Compound, Symmetry, Theory, Plasma frequency [eV]
Ce3Mg2Hg4, #136, ML-r2SCAN meta-GGA, 2.20
Pt2PbBi, #8, ML-r2SCAN meta-GGA, 4.46
Mg6NiRh2, #136, ML-r2SCAN meta-GGA, 4.44
CoPd6Cu5, #71, ML-r2SCAN meta-GGA, 4.77
Nd3ScAu2, #12, ML-r2SCAN meta-GGA, 2.16
Cu6ZnSn, #97, ML-r2SCAN meta-GGA, 7.47
AgTaMoS4, P2/m, ML-r2SCAN+rVV10, 2.01
S5Ir, #214, ML-r2SCAN meta-GGA, 2.02
Mg5Au2In2, Cmce, ML-r2SCAN meta-GGA, 5.14
Zr6PaO12, #148, ML-r2SCAN+U, 1.06
La2B8Os7C, P42/n, ML-r2SCAN meta-GGA, 2.04
BaMgAu2In, #119, ML-r2SCAN meta-GGA, 4.81